Values estimated by a neural network for materials that may not exist (not calculations).

[ML-r2SCAN+rVV10 with HSE06 band edges] WO₃ (001) (monoclinic tungsten trioxide type)/Ce (001) interface: ΦBn = 0.00 eV
[ML-r2SCAN+rVV10 with HSE06 band edges] Li₂O (111) (antifluorite type)/La (111) interface: ΦBn = 3.46 eV